Learned estimates of DFT results for possibly hypothetical materials

an ML model of a dielectric-dependent hybrid + SOC predicts that a lanthanum scandate/BaZr0.5Sn0.5O3 heterostructure, (001) orientation, at the in-plane lattice constant of Y0.5Bi0.5ScO3 (remark: this method failed a lab check) has a ΔEc (second layer relative to the first layer) of -0.02 eV.

ML-HSE06 with spin-orbit coupling gives ZnAl2MgLi2P4 in P-4m2, no. 115 a predicted Eg of 1.87 eV.

ML-DFT (r2SCAN) predicts that ZnNi5Mg2B2 in P4/mbm, no. 127 has a Drude plasma energy ħΩ_p of 3.96 eV.

ML-r2SCAN+rVV10 with HSE06 band edges predicts that the P42/ncm gold(I) iodide (001)/P-3m1 tin diselenide (0001) interface has a ΔEv (film relative to the substrate) of 0.85 eV.

ML-DFT (r2SCAN) predicts that the (102) surface of cadmium tetraiodomercurate (HgCdI4) in I-4, no. 82 has an ionisation energy of 6.46 eV.

ML-r2SCAN+rVV10 on a learned potential's paths gives copper vacancy diffusion in Cu2CeLi2S4 in C2/m, no. 12 (ion charge: 3, path: the easiest) an activation energy for migration of 0.75 eV.

ML-DFT (r2SCAN) gives Ta2RaO6(010) surface in Pbam, no. 55 a surface energy γ of 0.79 J/m^2.

ML-r2SCAN+rVV10 with HSE06 band edges gives platinum(001) bonded to scheelite-type hafnium germanate (112) a barrier height ΦBn of 3.30 eV.

ML-HSE06 + SOC gives an In0.6875Al0.3125P/Zn0.625Cd0.375S heterostructure, (110) orientation, at the in-plane lattice constant of Ge (remark: this method failed a lab check) a ΔEv (first layer relative to the second layer) of 0.99 eV.

ML-DFT (r2SCAN) predicts that BiZr7 in Fm-3m, no. 225 has an E_f of -0.07 eV/atom.

ML-r2SCAN+rVV10 gives MgDy6Te2 in I41/amd, no. 141 (remark: without LO-TO splitting) a top zone-centre optical mode of 230 cm-1.

ML-DFT (r2SCAN) gives the (001) surface of molybdenum trisulfide (MoS3) in P-421m, no. 113 (from the bulk band edges) an ionisation energy of 5.45 eV.

ML-DD-RSH-CAM predicts that chlorine substituting for sulfur in RuPS in P21/c, no. 14 (remark: further charges may be stable) has a charge-state transition level (0/1−) referenced to the VBM of 0.91 eV.

an ML model of a dielectric-dependent hybrid + SOC predicts that LaAlO3/CaHfO3 on SrTiO3(001) (remark: this method failed a lab check) has a ΔEc (second layer relative to the first layer) of 0.93 eV.

ML-r2SCAN+rVV10 with HSE06 band edges predicts that I4/mmm Mn2Au(001) on C2/m Al2O3(100) (remark: this method failed a lab check) has a barrier height ΦBn of 1.80 eV.

ML-DFT (r2SCAN) gives Zr2LuLaO7 in Imma, no. 74 (temperature: 300) an average LTC at 300 K excluding isotope scattering, from r2SCAN Boltzmann transport calculations of 1.61 W m-1 K-1.